ML estimates.

Cu8Si3CS12 [P1, no. 1] by ML-B3LYP => net magnetic moment μ 0.000 μB/atom
In2NP [P-4m2, no. 115] by ML-r2SCAN and r2SCAN+rVV10 => electronic polarizability volume 14.3 Å³ per formula unit